Crystal & Space group & Method & Remark & Result \\
\hline
amorphous B74Ga19Sr7 oxide & - & ML-r2SCAN with HSE06's shift & a learned potential made the glass; this method failed a lab check & predicted Tauc gap 6.2 eV \\
Fe$_{69}$Sb$_{4}$B$_{27}$ glass & - & ML-r2SCAN & a learned potential made the glass & energy of formation from the elements 0.0 eV/atom \\
LaGe/ZnS(110) Schottky junction & - & ML-r2SCAN & - & interfacial energy per unit area (γ$_{int}$) -1.4 J/m^2 \\
SrZnMnS$_{3}$ & Cmcm & ML-r2SCAN+rVV10 & without LO-TO splitting & maximum zone-center phonon frequency (no LO-TO splitting) 326 cm⁻¹ \\